Estimates for ideal, clean interfaces

[ML-predicted r²SCAN+rVV10] Pm-3m SrMnO3(110) on Cmcm Gd3NbO7(100): work of separation W_sep = 1.9 J/m^2
[ML-predicted r²SCAN+rVV10] cubic V3Ge(110) grown on cubic rhodium silicide (110): work of separation W_sep = 5.1 J/m^2
[ML-predicted r²SCAN+rVV10] I4/mmm In(001) on Fd-3m Ge(100) (remark: this method failed a lab check: work of separation): work of separation W_sep = 1.4 J/m^2
[ML-predicted r²SCAN+rVV10] R-3 Mo3Te4(10-11) on Fm-3m NbN(100): work of separation W_sep = 1.2 J/m^2
[ML-predicted r²SCAN+rVV10] cubic TiRu(100) grown on rhombohedral Ba2NF(01-12) (remark: this method failed a lab check: work of separation): work of separation W_sep = 0.8 J/m^2
[ML-predicted r²SCAN+rVV10] tungsten(110) [Im-3m] grown on tetragonal CuAu(110): work of separation W_sep = 4.3 J/m^2
[ML-predicted r²SCAN+rVV10] P42/mnm SnO2(100) on P-3m1 Nd2O2Se(01-11): work of separation W_sep = 1.1 J/m^2
[ML-predicted r²SCAN+rVV10] cubic trinickel silicide (110) grown on cubic V3Sn(100): work of separation W_sep = 4.8 J/m^2
[ML-predicted r²SCAN+rVV10] tetragonal Ta2Se(001) grown on tetragonal CdZnTe2(100) [zincblende (110)] (remark: this method failed a lab check: work of separation): work of separation W_sep = 0.3 J/m^2
[ML-predicted r²SCAN+rVV10] rhombohedral antimony(0001) grown on rhombohedral arsenic(0001): work of separation W_sep = 0.3 J/m^2
[ML-predicted r²SCAN+rVV10] tetragonal pentatantalum trisilicide (110) grown on rhombohedral MgAl2Se4(0001) (remark: this method failed a lab check: work of separation): work of separation W_sep = 0.8 J/m^2
[ML-predicted r²SCAN+rVV10] cubic LiGa(111) grown on tetragonal Zr5Te4(100): work of separation W_sep = 0.5 J/m^2
[ML-predicted r²SCAN+rVV10] hexagonal molybdenum phosphide (10-10) grown on orthorhombic dicobalt silicide (001): work of separation W_sep = 3.1 J/m^2
[ML-predicted r²SCAN+rVV10] AgMg(110)/Pb-terminated tetragonal perovskite-structured lead titanate (100) interface (remark: this method failed a lab check: a work of adhesion's change between two substrates): work of separation W_sep = 0.9 J/m^2
[ML-predicted r²SCAN+rVV10] cubic SrMg(110) grown on rhombohedral RbYS2(10-14) (remark: this method failed a lab check: work of separation): work of separation W_sep = 0.5 J/m^2
[ML-predicted r²SCAN+rVV10] C2/m NbTe2(10-1) on R3m Sb2TeSe2(0001) (remark: this method failed a lab check: work of separation): work of separation W_sep = 0.2 J/m^2